rhombohedral Mg2GaAs3 (space group R-3m)
functional: ML-r2SCAN
quasi-static Q_LSPR (−ε_1/ε_2) at 633 nm: 0.04

orthorhombic ZrGeTe4 (space group Cmc21), Te-site Cl, defect formation energy minimized over growth conditions
functional: ML-r2SCAN+rVV10 with HSE06 band edges
remark: further charges may be stable
defect formation energy at the valence band maximum (q = -1): 1.91 eV

Fm-3m LiCl(100) grown on P-31m CaSb2O6(10-12)
functional: ML-r2SCAN+rVV10
dipole-induced potential shift at the interface: -0.35 eV

cubic NaBi5Se8 (space group F-43m)
functional: ML-r2SCAN+rVV10
E_form (SOC): -0.39 eV/atom

triclinic C14H14SrN2O5 (space group P-1)
functional: ML-r2SCAN+rVV10 shifted to the HSE06 gap
theoretical maximum power conversion efficiency of a 0.5 μm thick solar cell from direct absorption: 0.1 %

orthorhombic Y3TeH8 (space group Pbam)
functional: ML-r2SCAN
reflectivity (633 nm): 21.2 %

monoclinic Tl2HfI4Br2 (space group C2/m)
functional: ML-r2SCAN+rVV10 shifted to the HSE06 gap
refractive index n_c at 589 nm: 2.44

Mo2ZnGa5 (space group P42/m)
functional: ML-r2SCAN
elastic stiffness constant C11: 237 GPa

tetragonal ZrPtAu (space group I4mm)
functional: ML-r2SCAN
optical absorption per unit volume of a small spherical particle in water between 400 and 700 nm: 8.05 μm²/μm³

tetragonal Sr3Pd3Zn2 (space group P-4m2)
functional: ML-r2SCAN
cohesive energy E_c including the spin-orbit interaction: 3.13 eV/atom

monoclinic GdHf2SnPt3 (space group P2/m)
functional: ML-r2SCAN
transport spin polarisation: 2 %

tetragonal LaNiPdSnSb (space group P4/nmm)
functional: ML-r2SCAN
Young's modulus E: 104 GPa

orthorhombic ordered Al1.75Ga0.25Ni3S2 (space group Pmma)
functional: ML-r2SCAN
spin polarization at the Fermi level: 2 %

triclinic TlSe4Br6 (space group P-1)
functional: ML-r2SCAN+rVV10
hole DOS mass m_dh: 4.7 mₑ

orthorhombic Rb6Ba4Li12Se13 (space group P222)
functional: ML-r2SCAN+rVV10
elastic stiffness constant C12: 18 GPa

monoclinic La3Pt4Ga2 (space group C2/m)
functional: ML-r2SCAN
real part of the dielectric function at 633 nm: -2.9

tetragonal RbSb3Se5 (space group I-4m2), for T = 300 K
functional: ML-r2SCAN+rVV10
v_median of heat-carrying phonons: 1.27 km s⁻¹

CsTl2MnCl4 (space group P2/m)
functional: ML-r2SCAN + SOC
r2SCAN+SOC band gap: 2.67 eV

cubic CoRh2S4 (space group Fd-3m)
functional: ML-r2SCAN
volumetric mass density: 5.50 g/cm³

monoclinic ScOs5 (space group C2)
functional: ML-r2SCAN
interband contribution to ε_2 at 5 eV: 13.7

monoclinic BaZn2O4 (space group P21/m)
functional: ML-r2SCAN+U
glass limit of κ_lat: 0.92 W m⁻¹ K⁻¹

orthorhombic Al4CrCo4Ag3 (space group C2221)
functional: ML-r2SCAN
interband contribution to ε_2 at 0.75 eV: 40.3

trigonal ordered MoSe1.5S0.5 (space group P3m1), S-site F
functional: ML-DD-RSH-CAM
remark: further charges may be stable
donor ionization energy (1+/0): 0.75 eV

trigonal Ti3Co6PdN6O8 (space group P-3m1), for T = 300 K
functional: ML-r2SCAN
percent 4-phonon contribution to τ⁻¹ of heat-carrying phonons: 4.13